Within ML-r²SCAN, the (100) surface of ScBaSe3 (No. 14) (from the bulk band edges) is found to have an E_vac − E_VBM of 4.82 eV.
Within ML-HSE, the (11-1) surface of VSeO4 (No. 15) (from the bulk band edges) is found to have an E_vac − E_VBM of 7.65 eV.
Within ML-HSE, the (111) surface of Sr2HfSe4 (Pbam) (from the bulk band edges) is found to have an E_vac − E_VBM of 4.67 eV.
Within ML-HSE, the (10-13) surface of RuCaO5 (No. 194) (from the bulk band edges) is found to have an E_vac − E_VBM of 7.71 eV.
Within ML-r2SCAN+rVV10, the (20-1) surface of Al2GeS4 (No. 12) (from the bulk band edges) is found to have an E_vac − E_VBM of 5.21 eV.
The (100) surface of orthorhombic YInO3 (from the bulk band edges) was studied in ML-r²SCAN, where its E_vac − E_VBM equals 6.34 eV.
Within ML-r2SCAN+U, the (100) surface of Sr2TlTaO6 (Fm-3m) (from the bulk band edges) is found to have an E_vac − E_VBM of 5.10 eV.
The (101) surface of YNaO2 (No. 141) (from the bulk band edges) was studied in ML-r²SCAN, where its E_vac − E_VBM equals 5.00 eV.
Within ML-HSE, the (102) surface of SnGa2MgP4 (No. 121) (from the bulk band edges) is found to have an E_vac − E_VBM of 5.75 eV.
Within ML-r2SCAN+U, the (111) surface of WCrO4 (No. 65) (from the bulk band edges) is found to have an E_vac − E_VBM of 5.39 eV.
Within ML-HSE, the (100) surface of Nb2Pt3S8 (Pbam) (from the bulk band edges) is found to have an E_vac − E_VBM of 5.91 eV.
The (0001) surface of FeCsIO6 (No. 149) (from the bulk band edges) was studied in ML-r²SCAN, where its E_vac − E_VBM equals 4.09 eV.
Within ML-HSE, the (21-32) surface of MgRb2F6 (No. 164) (from the bulk band edges) is found to have an E_vac − E_VBM of 9.89 eV.
Within ML-r2SCAN+rVV10, the (11-20) surface of U2Se3SO10 (No. 149) (from the bulk band edges) is found to have an E_vac − E_VBM of 5.87 eV.
Within ML-HSE, the (0001) surface of RaSnB2O6 (No. 148) (from the bulk band edges) is found to have an E_vac − E_VBM of 4.95 eV.
Within ML-HSE, the (010) surface of AuYSnTe3 (No. 63) (from the bulk band edges) is found to have an E_vac − E_VBM of 4.41 eV.